According to ML-r2SCAN with HSE06 band edges, an Al dopant on a Sc site in Sc2O3 [Cmc2_1] (in the growth that favours it most) (remark: further charges may be stable) has a defect formation energy E^f for a mid-gap Fermi level of 0.49 eV.
At the ML-r2SCAN+rVV10 level, NiPS3 [C2/m] (at 300 K) shows a lattice thermal conductivity without isotope scattering of 11.0 W/(m·K).
At the ML-r²SCAN level, GaAgLa2S5 [Pmc2_1] shows an effective mass of holes of 1.35 m_e.
At the ML-HSE level, NaRuCl6 [P-3m1] shows an estimated band-gap energy of 1.81 eV.